# ML estimates (not simulated directly)

We ran ML-r²SCAN+rVV10 on Cu(001) on CaTiO3(100) (orthorhombic perovskite structure) (remark: this method failed a lab check) and found that its work of interfacial separation per unit area is 1.05 J/m².
When TiAl(101)/Bi₂O₃(1̄01) (bismite type) is calculated with ML-r²SCAN+rVV10 (remark: this method failed a lab check), the work of interfacial separation per unit area is 2.63 J/m².
We ran ML-r²SCAN+rVV10 on Os(0001)/VB(101) (CrB type) (remark: this method failed a lab check) and found that its work of interfacial separation per unit area is 5.16 J/m².
When Co(0001)/NbSi₂(0001) (C40 type) is calculated with ML-r²SCAN+rVV10 (remark: this method failed a lab check), the work of interfacial separation per unit area is 4.51 J/m².
When Re(0001)/C-terminated Ti₃AlC(001) (antiperovskite type) is calculated with ML-r²SCAN+rVV10 (remark: this method failed a lab check), the work of interfacial separation per unit area is 4.36 J/m².
When Pb(001) on SiO2(111) (α-cristobalite structure) is calculated with ML-r²SCAN+rVV10 (remark: this method failed a lab check), the work of interfacial separation per unit area is 0.37 J/m².
When La(111)/TaN-terminated TaN(0001) (ε-TaN structure) is calculated with ML-r²SCAN+rVV10 (remark: this method failed a lab check), the work of interfacial separation per unit area is 3.58 J/m².
We ran ML-r²SCAN+rVV10 on Ga(010)/MgF₂(101) (rutile type) (remark: this method failed a lab check) and found that its work of interfacial separation per unit area is 0.37 J/m².
We ran ML-r²SCAN+rVV10 on Au(111)/Li₂O(110) (antifluorite type) (remark: this method failed a lab check) and found that its work of interfacial separation per unit area is 0.93 J/m².
We ran ML-r²SCAN+rVV10 on Rh(001) on W5Si3(101) (W5Si3 structure) (remark: this method failed a lab check) and found that its work of interfacial separation per unit area is 5.34 J/m².
When AgMg(110)/Na₂O(111) (antifluorite type) is calculated with ML-r²SCAN+rVV10 (remark: this method failed a lab check), the work of interfacial separation per unit area is 0.41 J/m².
We ran ML-r²SCAN+rVV10 on Ni(111)/Nb-terminated NbB₂(0001) (aluminium diboride type) (remark: this method failed a lab check) and found that its work of interfacial separation per unit area is 5.42 J/m².